Values estimated by a neural network for materials that may not exist.

[ML-r2SCAN+rVV10] trigonal HoMnPS (P3m1, trigonal): electron effective mass m* = 0.99 m₀
[ML-r2SCAN+rVV10] K2SrUTe4 (P2/m): electron effective mass m* = 4.2 m₀
[ML-r2SCAN] monoclinic F10Mg3Sr2 (C2/m, monoclinic): electron effective mass m* = 0.54 m₀
[ML-r2SCAN] Ta3Nb3Sn3Sb4S18O10 (C2/m): electron effective mass m* = 1.05 m₀